Rough figures, taken from calculations and perturbed at random

At the approximate r2SCAN level, the Au interstitial [-1] in Si3N4 (space group P63/m) (β-phase) shows a migration barrier (along [0 0 1]) of 0.11 eV.